an ML model of a learned potential gives amorphous Al2O3-La2O3-SiO2 (21.4 mol% SiO2 and 12.5 mol% La2O3, balance Al2O3) a density of 3.5 g/cm³.
an ML model of a dielectric-dependent hybrid + spin-orbit coupling gives β-Al0.75In0.25GaO3/β-Al1.5Ga0.5O3 on β-Ga2O3(001) (remark: this method failed a lab check) a hole barrier from the first layer into the second of 0.3 eV.